Estimates from a network trained on simulations for possibly hypothetical materials.

ML-DFT-r2SCAN predicts that MoRe<sub>4</sub>Ge<sub>4</sub> in #71 has a plasma frequency of 2.7 eV.
an ML model of the study of a defect (r2SCAN, against HSE06's band edges) predicts that the H interstitial in BaCaZn<sub>2</sub>As<sub>3</sub> in #12 (remark: further charges may be stable) has a defect's formation energy in mid-gap, under the growth that favours it of 1.3 eV.
ML-DFT-r2SCAN predicts that the Mg<sub>2</sub>BeSi<sub>2</sub>N<sub>2</sub>(110) surface in #11 has a work function of 3.6 eV.
ML-r2SCAN with HSE06 band edges gives the TaSn<sub>2</sub>/β-Ga<sub>2</sub>O<sub>3</sub> (-201) interface (remark: this method failed a lab check) an electron barrier of 0.2 eV.
ML-r2SCAN+rVV10 gives Ir(111) on In2O3(11−20) (corundum structure) (remark: this method failed a lab check) a work of separation of 1.8 J/m².
ML-DFT-r2SCAN gives MgGa2 on 6H-SiC(0001) an interface energy of 1.4 J/m².
ML-r2SCAN+rVV10 gives La<sub>2</sub>ZnTe in #63 a predicted band gap of 0.0 eV.
ML-DFT-r2SCAN gives ordered Sr<sub>0.5</sub>Ca<sub>0.5</sub>La<sub>4</sub>O<sub>6</sub> in #6 a predicted band gap of 0.0 eV.
ML-r2SCAN+rVV10 predicts that Na<sub>2</sub>CuSbS<sub>4</sub> in #82 has a predicted band gap of 1.1 eV.
ML-DFT-HSE06 predicts that NaLi2Al3C3 in Pnma has a predicted band gap of 2.3 eV.
ML-DFT-HSE06 predicts that a S-site vacancy in Cu<sub>2</sub>MnSiS<sub>4</sub> in #31 (remark: further charges may be stable) has a transition level above valence band (0/-1) of 2.0 eV.
an ML model of the study of adsorption in HSE06+D4 (starting from r2SCAN's structures) gives the AlNb(001) surface in #221 an adsorption energy of H by HSE06+D4 of -0.6 eV.
ML-r2SCAN with HSE06 band edges gives a Li atom occupying a Sr lattice site in SrSiN<sub>2</sub> in #14 (under the most favorable growth conditions for the defect) (remark: further charges may be stable) a formation energy with Fermi level in mid gap of 0.9 eV.
ML-DFT-r2SCAN predicts that Rh<sub>7</sub>AsP<sub>3</sub> in #129 has an energy of formation of -0.7 eV/atom.
ML-DFT-r2SCAN gives La15Mg14Ni3Ag2 in P31m a plasma frequency of 1.7 eV.
ML-DFT-r2SCAN predicts that an amorphous SiO<sub>2</sub>–HfO<sub>2</sub> dielectric stack incorporating a layer of Li–Te–O with cation fractions of 75% Li and 25% Te (remark: a learned potential made the glass; this method failed a lab check; the HfO2 is largely crystalline) has a threshold shift of -0.94 V.
ML-r2SCAN+rVV10 with HSE06 band edges gives Ru(0001) on Ca-ended CaSnO3(010) (orthorhombic perovskite structure) an electron barrier of 0.6 eV.
ML-HSE06 with spin-orbit coupling where it matters, over all directions gives La<sub>2</sub>Nd<sub>5</sub>Al<sub>3</sub>O<sub>15</sub> in #15 a mean electron mass of 1.6 m_e.
ML-r2SCAN with HSE06 band edges predicts that interstitial O in KSmMo<sub>2</sub>O<sub>8</sub> in #82 (remark: further charges may be stable; 4f levels left out) has a transition level above valence band (0/-1) of 3.0 eV.
ML-DFT-r2SCAN gives the NiZn<sub>3</sub>(211) surface in #221 a work function of 4.5 eV.
ML-r2SCAN+rVV10 gives glassy Si<sub>88</sub>Te<sub>12</sub> (at.%, density 2.364 g/cm³) (remark: a learned potential made the glass) a formation energy of 0.3 eV/atom.
ML-DFT-r2SCAN gives the SrInP(100) surface in #129 a work function of 3.6 eV.
ML-DFT-r2SCAN predicts that Co<sub>2</sub>Ni<sub>8</sub>Hf<sub>3</sub>Y<sub>2</sub>Si in #166 has a shear modulus of 74 GPa.
ML-DFT-r2SCAN predicts that NaIO<sub>4</sub> in #88 has a bulk modulus of 38 GPa.
ML-r2SCAN with HSE06 band edges gives the MoNi<sub>3</sub>/diamond (100) interface (remark: this method failed a lab check) an electron barrier of 4.4 eV.
ML-DFT-r2SCAN gives Sr<sub>4</sub>Sc<sub>4</sub>Pd<sub>4</sub>O<sub>15</sub> in #227 an energy of formation of -2.5 eV/atom.
ML-DFT-r2SCAN gives MgHfFePt in #216 a plasma frequency of 3.1 eV.
ML-r2SCAN with HSE06 band edges gives the YGe/SiGe (110) interface (remark: this method failed a lab check) an electron barrier of 0.7 eV.
ML-r2SCAN+rVV10 gives glassy Zn<sub>21</sub>Ge<sub>37</sub>Sb<sub>11</sub>Te<sub>31</sub> (at.%) (remark: a learned potential made the glass) a density of 5.5 g/cm³.
ML-DFT-r2SCAN gives NaThAgAs<sub>2</sub> in #156 an electronic permittivity by r2SCAN of 12.
ML-r2SCAN+rVV10 gives I-4 Zr3Te(110) on F-43m CdTe(110) (remark: this method failed a lab check) a work of separation of 2.0 J/m².
ML-r2SCAN+rVV10 gives amorphous In54Si27Zn19 oxide (remark: a learned potential made the glass) a density of 5.4 g/cm³.